Surrogate-model predictions

Within surrogate r2SCAN+rVV10, P63/mcm pentatitanium trisilicide (10-10)/Fm-3m calcium oxide (100) (remark: this method failed a lab check: work of separation) is found to have a work of separation of 1.31 J/m².